Approximate values from a learned model for real and hypothetical materials (not first-principles results):

- VSb₃O₆(SO₄)₄ in P1, no. 1, nitrogen at the oxygen position: ML-r2SCAN with HSE06 band edges (remark: further charges may be stable) transition level above valence band (+1/0) 0.71 eV
- Cu₂CdGeTe₂S₂ in C2, no. 5, magnesium at the copper position: ML-DD-RSH-CAM (remark: further charges may be stable) transition level above valence band (+1/0) 1.28 eV
- ZnO in P63mc, La on O's site: ML-r2SCAN with HSE06 band edges (remark: further charges may be stable) transition level above valence band (+1/0) 2.17 eV
- Sr₃Al₂F₁₂ in Pnnm, no. 58, native fluorine interstitial: ML-r2SCAN with HSE06 band edges (remark: further charges may be stable) transition level above valence band (+1/0) 1.05 eV